Machine-learning estimates, not calculations

monoclinic ZrO2 [P2_1/c], tungsten substitutional on zirconium next to a fluorine interstitial defect by ML-HSE06 => binding energy ((W_{Zr}–F_{i})′ formed from W_{Zr}^{×} + F_{i}′, positive if bound) 0.09 eV
argutite (GeO2), barium substitutional on germanium next to a tantalum substitutional on germanium by ML-estimated HSE06 => binding energy ((Ba_{Ge}–Ta_{Ge})′ formed from Ba_{Ge}′′ + Ta_{Ge}^{•}, positive if bound) 1.08 eV
4H-SiC [P63mc], Sb on C's site next to interstitial H by ML-HSE06 => binding energy ((Sb_{C}–H_{i})^{••} formed from Sb_{C}^{•} + H_{i}^{•}, positive if bound) -0.09 eV
2H-WSe2, sodium substitutional on tungsten next to a selenium vacancy by ML-estimated HSE06 => binding energy ((Na_{W}–V_{Se})^{×} formed from Na_{W}^{×} + V_{Se}^{×}, positive if bound) 1.66 eV
diamond (C), substitutional boron next to substitutional antimony by ML-estimated HSE06 => binding energy ((B_{C}–Sb_{C})^{•} formed from B_{C}′ + Sb_{C}^{•} + h⁺, positive if bound) 1.6 eV
β-Ga2O3, tantalum substitutional on gallium next to a gallium vacancy by ML-HSE06 => binding energy (neutral defects, positive if bound) 5.85 eV
α-quartz SiO2, strontium substitutional on silicon next to a zinc substitutional on silicon by ML-predicted HSE06 => binding energy ((Sr_{Si}–Zn_{Si})^{×} formed from Sr_{Si}^{×} + Zn_{Si}^{×}, positive if bound) 3.07 eV
Ge, substitutional bismuth next to a carbon interstitial defect by estimated HSE06 => binding energy (Fermi energy at the conduction band edge, positive if bound) 0.73 eV